Estimates, from a fitted model

Table. ML-estimated elastic constant C44 [gigapascals].
Ti<sub>1.52</sub>Ni<sub>0.48</sub> (#221) 41
MnTbGe<sub>2</sub>B<sub>2</sub>Co<sub>3</sub> 100
ZrSe<sub>3</sub>O<sub>8</sub> 30
Gd3.43Ga4.57O12 90
Ti<sub>0.97</sub>Si<sub>0.03</sub> 57
Zr1.03S0.03Se1.97 13
Hf<sub>0.19</sub>Zr<sub>0.81</sub> 37
Si0.74Sn0.26 58
K<sub>3</sub>HCr<sub>2</sub>O<sub>8</sub> 11
SnHg 8
MnCoPd 90
Mo<sub>3</sub>Sb<sub>5.38</sub>Te<sub>1.62</sub> 76
Li<sub>3</sub>TbN<sub>2</sub> 70
tetragonal HoNi2O2C (I4/mmm) 48
Li<sub>2</sub>Zr<sub>2</sub>S<sub>5</sub> 30
Eu<sub>0.9</sub>Ca<sub>0.1</sub> 16
LaCuSbO 24
I4Pb 6.7
Ho4MgCo 27
SrSc3I11 6.1
SrZn(CO<sub>3</sub>)<sub>2</sub> 33
Br<sub>0.8</sub>Cl<sub>0.2</sub> 5.0
PbTe0.93W0.07O4 36
CaMg5Ge3 45